Estimates from a network trained on simulations for possibly hypothetical materials (not calculations):

1. Zr3SiC2 in P63/mmc: ML-r²SCAN hyperbolic bandwidth 0.000 eV
2. Mg5Ge2P6 in No. 55: ML-r²SCAN crystal binding energy relative to isolated atoms 3.31 eV/atom
3. AsScS3 in Pnma: ML-r2SCANh density 3.24 g/cm3
4. AgZnGaSe3 in No. 8: ML-r²SCAN total infrared intensity 1033 km/mol
5. HgZn4SeS4 in No. 82: ML-r2SCAN with spin–orbit coupling valence-band spin-splitting coefficient α 0.0785 eV Å
6. MgIn4ON4 in R3m: ML-HSE06+D3 net spin moment 0.000 Bohr magnetons per atom
7. K3Ti8O8N4 in No. 123: ML-r²SCAN density 4.14 g/cm3
8. CaAlC in No. 166: ML-r²SCAN imaginary dielectric function ε_2 (interband only) at 0.5 eV 10.6
9. cubic YB6 (110)/chalcopyrite AgAlTe2 (110) interface: ML-r2SCAN+rVV10 interface dipole barrier 0.29 eV
10. Rb3GeSe3 in No. 12: ML-r2SCAN+rVV10 shifted to the HSE06 gap direct-transition absorption onset at α = 10 × 10⁴ cm⁻¹ 3.23 eV
11. trigonal Li2CeN2 (0001)/trigonal La2O3 (0001) interface: ML-r2SCAN+rVV10 interface dipole barrier -0.73 eV
12. Sr2MnTe4P2S8 in No. 77: ML-r2SCAN+rVV10 shifted to the HSE06 gap birefringence Δn at 589 nm 0.42
13. Li5Tm2Se3S3 in No. 2: ML-r²SCAN (remark: 4f levels left out) r2SCAN E_g w/o SOC 0.89 eV
14. C2/m Ca3V2O8(100) on F-43m AlSb(110): ML-r2SCAN+rVV10 with HSE06 band edges CBO (Ca3V2O8 − AlSb) -0.50 eV
15. CsPO2N2H4 in No. 96: ML-r2SCAN shifted to the HSE06 gap static refractive index n(0) 1.60
16. Tb4Fe2GaAlO12 in No. 155: ML-HSE (remark: 4f moments left out) ferromagnetic stabilization energy relative to the lowest competing magnetic order -152 meV per magnetic atom
17. amorphous Co67B24Mo9: ML-r²SCAN (remark: a learned potential made the glass) avg. bond length 2.416 Å
18. KNaZn2PdO4 in No. 9: ML-r²SCAN m*_h,∥c 5.5 m_e
19. ThTiSn2O6 in P1: ML-r²SCAN ΔE to next CB 0.32 eV
20. SmSbGa in No. 62: ML-r²SCAN transverse sound velocity 2.21 km/s
21. PtIn6Ga2O8 in Fm-3m: ML-r²SCAN predicted band gap volume deformation potential -4.53 eV
22. VMoMn2 in No. 2: ML-r²SCAN Young's modulus E 186 GPa
23. HgRh2Se4 in No. 227, temperature: 300 K: ML-r²SCAN median heat-carrier lifetime 24.4 ps
24. Sm4GeSe3 in No. 139: ML-r2SCAN+rVV10 imaginary dielectric function ε_2 (interband only) at 1.5 eV 4.33
25. BaPb3 in No. 123: ML-r²SCAN Debye temperature from the mean lattice vibrational frequency 125 K
26. La2BiSbTe2 in No. 115: ML-r2SCAN+rVV10 bulk modulus under hydrostatic loading 58 GPa
27. MgMn2Tl4SiO8 in No. 8: ML-r2SCAN+U shifted to the HSE06 gap ideal solar cell efficiency η (thickness L = 0.5 μm, direct absorption) 14.2 %
28. TiGa2Rh in I4/mmm: ML-r²SCAN imaginary dielectric function ε_2 (interband only) at 3 eV 18.3
29. MnNd2S4 in P63mc: ML-HSE (remark: 4f levels left out) predicted E_g (with SOC) 2.17 eV
30. Y16RuW7O48 in No. 1: ML-r²SCAN K/μ 2.13
31. La4RbAsSe2 in No. 10: ML-r2SCAN+rVV10 Debye-averaged speed of sound 2.31 km/s
32. AgAlGeSe4 in No. 82: ML-r2SCAN+rVV10 shifted to the HSE06 gap birefringence Δn at 589 nm 0.050